## CuMgP (#62), point defect S(P)
ML-r2SCAN with HSE06 band edges results
remark: further charges may be stable
(0/-) defect level above the top of the valence band: 0.66 eV

## MoHfCN4 (#14)
ML-r2SCAN+rVV10 results
valence-band hole effective mass: 0.90 mₑ

## In3AsS3 (#8)
ML-r2SCAN results
electronic contribution to the dielectric constant from r2SCAN: 6.75

## RuIr2Zn9 (P63/mmc), (20-21) surface
ML-r2SCAN results
surface energy σ: 1.26 J/m2